Estimates for ideal, clean interfaces

## monoclinic Pd₅B₂(100) covered by hexagonal LiPd(0001)
ML-predicted r2SCAN+rVV10 results
work of separation W_sep: 2.84 J m⁻²

## hexagonal lanthanum(0001) covered by orthorhombic Nb₃B₄(101)
ML-predicted r2SCAN+rVV10 results
work of separation W_sep: 3.15 J m⁻²

## tetragonal tin dioxide (110) covered by L12 trinickel silicide (110)
ML-predicted r2SCAN+rVV10 results
remark: this method failed a lab check: work of separation
work of separation W_sep: 2.14 J m⁻²

## rhombohedral copper indium oxide (01-12) covered by hexagonal indium nitride (10-10)
ML-predicted r2SCAN+rVV10 results
work of separation W_sep: 1.55 J m⁻²

## tetragonal tantalum arsenide (103) covered by titanium disilicide (010) (Fddd)
ML-predicted r2SCAN+rVV10 results
work of separation W_sep: 2.08 J m⁻²

## hexagonal vanadium phosphide (10-10) covered by orthorhombic yttrium monosilicide (010)
ML-predicted r2SCAN+rVV10 results
work of separation W_sep: 2 J m⁻²

## hexagonal gallium(II) sulfide (0001) covered by hexagonal holmium(0001)
ML-predicted r2SCAN+rVV10 results
remark: this method failed a lab check: work of separation
work of separation W_sep: 1.92 J m⁻²

## cubic rubidium telluride (110) covered by orthorhombic bismuth indate (010)
ML-predicted r2SCAN+rVV10 results
work of separation W_sep: 0.81 J m⁻²

## tetragonal bismuth oxybromide (001) covered by monoclinic Pd₇Se₂(10-1)
ML-predicted r2SCAN+rVV10 results
remark: this method failed a lab check: work of separation
work of separation W_sep: 0.57 J m⁻²

## bcc tungsten(110) covered by orthorhombic CaTi₂O₄(021)
ML-predicted r2SCAN+rVV10 results
work of separation W_sep: 3.81 J m⁻²

## rhombohedral germanium telluride (11-20) covered by L12 ThRh₃(100)
ML-predicted r2SCAN+rVV10 results
remark: this method failed a lab check: work of separation
work of separation W_sep: 3.61 J m⁻²

## P4/mbm KAlF4(102) on R-3m Ca2AsI(10-14)
ML-predicted r2SCAN+rVV10 results
work of separation W_sep: 0.52 J m⁻²

## cubic silicon(110) covered by perovskite praseodymium scandate (100)
ML-predicted r2SCAN+rVV10 results
work of separation W_sep: 1.87 J m⁻²

## tetragonal cobalt distannide (110) covered by CaCu5-type ThIr₅(0001)
ML-predicted r2SCAN+rVV10 results
work of separation W_sep: 4.2 J m⁻²

## PbFCl-type calcium hydride bromide (001) covered by cubic silicon(111)
ML-predicted r2SCAN+rVV10 results
work of separation W_sep: 0.3 J m⁻²

## Pm-3m BaNbO3(110) on Ccce AuSn4(110)
ML-predicted r2SCAN+rVV10 results
work of separation W_sep: 0.8 J m⁻²

## L10 NbIr(101) covered by hexagonal titanium diboride (10-11)
ML-predicted r2SCAN+rVV10 results
work of separation W_sep: 4.35 J m⁻²

## trigonal SrMg₂N₂(0001) covered by cubic ZrRh₃(111)
ML-predicted r2SCAN+rVV10 results
remark: this method failed a lab check: work of separation
work of separation W_sep: 1.86 J m⁻²

## tetragonal AlInP₂(100) [zincblende (110)] covered by α-Pa(101)
ML-predicted r2SCAN+rVV10 results
remark: this method failed a lab check: work of separation
work of separation W_sep: 2.39 J m⁻²

## monoclinic Cu₂SiS₃(010) covered by cubic barium stannate (110)
ML-predicted r2SCAN+rVV10 results
work of separation W_sep: 1.78 J m⁻²

## pyrite-type copper disulfide (100) covered by bcc niobium(111)
ML-predicted r2SCAN+rVV10 results
work of separation W_sep: 5.06 J m⁻²

## Pm-3m NbO(100) on P21/m ZrTe3(001)
ML-predicted r2SCAN+rVV10 results
work of separation W_sep: 1.92 J m⁻²

## tetragonal Cu₂HgGeS₄(001) covered by titanium disilicide (010) (Cmcm)
ML-predicted r2SCAN+rVV10 results
remark: this method failed a lab check: work of separation
work of separation W_sep: 1.84 J m⁻²

## Pd(111) on HfC(001) (rock salt structure)
ML-predicted r2SCAN+rVV10 results
remark: this method has passed no lab check, and failed one on pairs that react
work of separation W_sep: 3.19 J m⁻²

## β-PbF₂(111) covered by B2 TiRe(100)
ML-predicted r2SCAN+rVV10 results
remark: this method failed a lab check: work of separation
work of separation W_sep: 1.98 J m⁻²

## cubic aluminum phosphide (110) covered by zinc-blende aluminum antimonide (110)
ML-predicted r2SCAN+rVV10 results
work of separation W_sep: 0.86 J m⁻²

## Fd-3m LiGa(111) on P21/m HfSe3(001)
ML-predicted r2SCAN+rVV10 results
remark: this method failed a lab check: work of separation
work of separation W_sep: 0.89 J m⁻²

## orthorhombic LaOS(110) covered by rhombohedral chromium triiodide (0001)
ML-predicted r2SCAN+rVV10 results
work of separation W_sep: 0.37 J m⁻²

## F-43m HfPdSn(110) on Pnma Sb2S3(100)
ML-predicted r2SCAN+rVV10 results
work of separation W_sep: 1.72 J m⁻²

## cubic zinc selenide (100) covered by hexagonal Sc₅Ge₃(0001)
ML-predicted r2SCAN+rVV10 results
remark: this method failed a lab check: work of separation
work of separation W_sep: 2.04 J m⁻²

## trigonal tin disulfide (0001) covered by orthorhombic germanium monosulfide (100)
ML-predicted r2SCAN+rVV10 results
work of separation W_sep: 0.35 J m⁻²

## hexagonal lead iodide (0001) [4H polytype] covered by orthorhombic yttrium fluoride (101)
ML-predicted r2SCAN+rVV10 results
work of separation W_sep: 0.19 J m⁻²